Estimates, from a fitted model

Columns: ML-estimated Debye temperature [K]; ML-estimated hardness [gigapascals]; ML-estimated linear thermal expansion coefficient [10⁻⁶ K⁻¹]; ML-estimated enthalpy of formation [eV atom⁻¹]
Ca2Hf2O7: 509 10 8.9 -3.63
Pb0.99Bi1.01Pd: 150 2.3 17.7 -0.22
ScRuSn: 329 5.4 10.8 -0.69
YPb: 210 1.5 14.3 -0.68
SiP2Mo5: 462 13 7.7 -0.49
AlTc2: 487 6.1 7.9 -0.35
SrLaFe5O10: 454 7.2 9.1 -2.25
V3Ge3Pd3Ru6Au: 313 5.9 10.1 -0.28
ZrS16: 198 1.1 23.4 -0.28
VCoTe3 (space group Cmcm, #63): 193 2.4 15.3 -0.32
ZrAg2: 268 1.9 12.9 -0.12
V3B5Rh2 (space group Ibam, #72): 673 16 8.0 -0.66
Ho2Te3: 193 2.1 12.2 -1.56
V0.4Hf0.6: 180 3.9 7.7 -0.05
K0.95Ni1.86Se1.9Te0.1: 201 1.6 27.8 -0.62
YPd4B4: 367 11 10.1 -0.49